Source of all values: a machine-learned model estimating the named method's output, not calculations or measurements. Some random noise has been added.

Estimated r2SCAN | the Cu interstitial sitting between the TaGe2 (CrSi2 type) film and the Si(001) surface (remark: an idealized interface) | interfacial segregation energy | about -1.67 eV
For Pt-ended PtCoO2(0001) (delafossite structure) covered first with P at an areal density of 8.3 nm^-2 and then with Rh(111) (remark: this method has passed no lab check, and failed one on pairs that react), the relaxed work of adhesion at the estimated r2SCAN+rVV10 level of theory is about 4.11 J/m².
Next is a complex of Fe substituting for Ti and the Sc_i defect at nearest-neighbour separation in rutile TiO2 (remark: all defects neutral), where estimated HSE06 puts the defect-defect binding energy at 3.9 eV.
If you need the trapping energy (energy released when the neutral cluster binds one more neutral interstitial) for the complex formed when the Ni_i defect joins a dopant-vacancy complex of composition SV in Si (Fd-3m), estimated HSE06 gives 3.2 eV.
Checked the estimated HSE06 pair binding energy for the Co-on-Ge substitution and the Ag_i defect on neighbouring sites in SiGe (F-43m) (remark: all defects neutral) and got about 1.6 eV.
Our estimated HSE06 estimate of the binding energy (separated minus paired, all defects neutral) for the nearest-neighbour pair of an extra Al atom between lattice sites and C at a site normally held by F in fluorite CaF2 is about 4.2 eV.
The value we adopt for the estimated r2SCAN segregation energy per atom (most stable interface position minus a position inside the semiconductor) of the LaB6/Si(111) interface with Ge occupying one Si site (remark: an idealized interface) is -0.5 eV.
The binding energy obtained with estimated HSE06 for Ta at a site normally held by Ti and the O vacancy on neighbouring sites in anatase TiO2 (remark: all defects neutral) is -1.05 eV.
With the estimated r2SCAN functional, the segregation energy (energy change on moving the dopant from inside the semiconductor to its most stable interface site) for a single N interstitial in the interfacial region of ErGa3 (relaxed from COD 1525486)/Ge(001) (remark: an idealized interface) works out to -3.14 eV.
Entry for substitutional B at the interface of Si(001) with an overlayer of HfN (remark: an idealized interface): estimated r2SCAN interface segregation energy (referenced to the dopant inside the semiconductor, negative if the best interface site attracts it) = -0.8 eV.
Estimated pair binding energy for an interstitial Cr atom paired with Mn substituting for Ge at nearest-neighbour distance in SiGe (F-43m) (remark: all defects neutral) (estimated HSE06): 2.2 eV.
In estimated r2SCAN+rVV10, the relaxed work of separation (cost per unit area of detaching the film, with the impurity on the more favourable face) associated with the Pd(111)-on-ZnWO4(010) (wolframite structure) interface carrying 2.2e14 F atoms per square centimetre (remark: this method failed a lab check: a work of adhesion's change between two substrates) is 0.9 J/m².
The pair dissociation energy (energy needed to split the neutral pair into isolated neutral defects) obtained with estimated HSE06 for Pt on the Ti sublattice adjacent to a single Te atom replacing O in TiO2 (P42/mnm) is about 1.8 eV.
As for the Cd/Si(001) interface with one As atom in place of a host Si atom (remark: an idealized interface), the bulk-to-interface segregation energy with estimated r2SCAN comes out at about -0.88 eV.
[estimated HSE06] The pair stabilization energy (energy saved by combining two neutral defects into a neutral complex) for a pair of adjacent defects in HfO2 (P21/c) comprising interstitial C and one Se atom in place of a host O atom is -0.1 eV.
With exchange and correlation described by estimated HSE06, the binding energy for an interstitial Cr atom as a nearest neighbour of In substituting for Ge in SiGe (F-43m) (remark: all defects neutral) is about 1.6 eV.
The predicted interfacial dopant segregation energy for Hf at an interstitial site in the interfacial region of amorphous AlO1.29N0.14/Si(001) (remark: an idealized interface; a learned potential made the glass), using estimated r2SCAN, is about -0.3 eV.
